The following values are all machine-learning estimates of the named functional's results, rather than calculations or measurements. Some random noise has been added.

Q: What is the ML-predicted hybrid DFT (HSE06) binding energy (drop in energy from two distant neutral defects to one neutral pair) for beryllium substituting for Mo next to a single Mo vacancy in ML MoS2? A: 0.6 eV.
In the case of the fluorine-palladium pair (F_O–Pd_i) in monoclinic hafnium zirconate (HfZrO4) (Pc, alloy in an ordered configuration), the binding energy (positive if they attract) (between neutral defects) from ML-predicted hybrid DFT (HSE06) is 0.7 eV.
Method: ML-predicted hybrid DFT (HSE06); property: binding energy (positive if they attract) (between neutral defects); structure: a pair made of a substitutional Li impurity at the Ga site and a substitutional Bi impurity at the N site (LiGa–BiN) in gallium nitride (GaN); value: 3.3 eV.
In the case of a defect pair in ML MoS2 with the Mn_Mo substitutional defect next to one silver atom adsorbed on the sheet (remark: all defects neutral), the defect-defect binding energy from ML-predicted hybrid DFT (HSE06) is 1.4 eV.
The pairing energy (isolated neutral defects minus neutral pair, positive if bound) that ML-predicted hybrid DFT (HSE06) assigns to the first-neighbour pair formed by a single platinum adatom and a single carbon adatom in ML MoS2 is 2.0 eV.
The short answer is that the ML-predicted hybrid DFT (HSE06) binding energy (positive if they attract) (between neutral defects) for substitutional lithium on the silicon site neighboring substitutional tantalum on the zirconium site (Li_Si–Ta_Zr) in zircon (ZrSiO4) is 5.8 eV.
